Estimates, from a fitted model

# ML-estimated bandgap [eV]; ML-estimated characteristic Debye temperature [kelvins]; ML-estimated thermal conductivity [W m⁻¹ K⁻¹]; ML-estimated bulk modulus [GPa]; ML-estimated hardness [gigapascals]
Cu0.08Eu0.92Lu2Se4 1.68 213 1.18 61 2.58
Li2.4As0.3Se0.7 2.75 413 2.80 33.6 2.58
TlAgO0.06Se1.94 0.83 139 0.57 40.4 0.79
Lu0.85Tm0.15VO4 3.70 409 6.5 143 7.3
Na6P3.92Ta0.08Eu3S16 2.35 244 1.08 29.5 1.58
RbZn2AuO4 2.33 256 2.27 63 4.15
BaMgSeO (Cmcm) 3.65 272 2.38 57 3.28
Mg0.88Zn0.12O 6.63 833 9.2 160 9.2
La2ZrTe5 0.37 212 1.01 55 2.17
CaHo2O4 5.50 408 2.22 122 7.2
Bi1.9Ga0.1Se3 0.64 168 0.70 40.0 1.16
Zn0.86Mn0.14Te 2.27 206 3.58 46.7 1.38
Al2Tl2SeS3 2.54 185 0.75 31.7 1.14
LiCaF3 (Pm-3m) 11.51 550 3.82 74 1.52
Gd2Nd9Ta3O24 4.37 408 1.13 145 7.5
YCrO3.76S0.24 (I4_1/amd) 3.01 545 3.97 172 10.7